Properties predicted by machine learning for known or invented materials (not calculations):

ML-r²SCAN with HSE06 band edges run on diamond(001)/Nb interface (remark: this method failed a lab check) finished: electron barrier = 3.9 eV
ML-r²SCAN with HSE06's shift run on amorphous Ta₀.₄₆Zr₀.₄₂Al₀.₁₂O₂.₁₇ (remark: a learned potential made the glass; this method failed a lab check) finished: estimated Tauc gap = 4.8 eV
ML-r2SCAN run on Nb in the W matrix (T = 600 K) finished: free energy of segregation to grain boundaries = -0.3 eV
ML-r²SCAN+rVV10 run on amorphous Sn50Mg27S23 oxide (remark: a learned potential made the glass) finished: Young's modulus = 98 GPa
ML-HSE06 + SOC run on GaAs₁₋ₓSbₓ (x = 0.75)–In₀.₃₁₂₅Al₀.₄₃₇₅Ga₀.₂₅As heterointerface, pseudomorphic on GaAs(001) (remark: this method failed a lab check) finished: hole barrier from the first layer into the second = 1.1 eV
ML-r2SCAN run on Mg4Zr2MnV4Ir9 (P4/mmm) finished: formation energy = -0.6 eV/atom
ML-HSE06 on a learned potential's paths run on In3AlSb4 (P-43m), In migration by the vacancy mechanism, charge: 3, path: the easiest finished: migration barrier = 1.5 eV
ML-r²SCAN+rVV10 run on orthorhombic Ba₃Re₆H₁₄C₁₄O₂₈ (Cmcm, no. 63) finished: estimated band gap = 1.8 eV
ML-r²SCAN+rVV10 run on NSeBr (F-43m), (331) surface finished: surface energy = 0.2 J/m2
ML-r2SCAN run on Sc15Ti3Cu4Pt10 (Cmmm) finished: resistivity at 300 K = 52 μΩ cm
ML-HSE06 + SOC run on Si0.75Ge0.125Sn0.125/Si0.75Ge0.25 on Si0.25Ge0.75(001) (remark: this method failed a lab check) finished: electron barrier from the first layer into the second = -0.2 eV
ML-r2SCAN run on rhombohedral FeGa₂InZn₂O₈ (R3c, no. 161) finished: formation energy = -1.9 eV/atom
ML-r2SCAN run on La3In on Ge(001) finished: interface energy = -1.9 J/m²
ML-r2SCAN run on orthorhombic ZrSc₂B₅ (Cmcm, no. 63), neutral Zr monovacancy, under zirconium-rich conditions finished: formation energy = 5.2 eV
ML-r2SCAN run on trigonal Ce₂CaLi₁₂SrO₁₂ (P-31c, no. 163) finished: formation energy = -2.5 eV/atom
ML-r²SCAN+rVV10 with HSE06 band edges run on orthorhombic ScSbS₃ (Pnma, no. 62), N substituting for S, Δμ at the growth limit of lowest defect ΔHf (remark: further charges may be stable) finished: formation energy with Fermi level in mid gap = 1.7 eV